Surrogate-model predictions for known or invented materials (not simulated directly)

ML-DFT-r2SCAN gives CsGa$_{2}$Ti$_{3}$ (space group #62) an estimated band gap with spin-orbit coupling of 0.01 eV.
ML-r2SCAN+rVV10 predicts that Cs$_{3}$I$_{7}$Sn$_{2}$ (space group #139) has a volume of 47.9 Å³/atom.